crystal  theory  remark  W<sub>sep</sub> [J/m2]
Ag (001)/Mo-terminated MoC (0001) (tungsten carbide structure) interface  ML-r2SCAN+rVV10  this method failed a lab check  2.91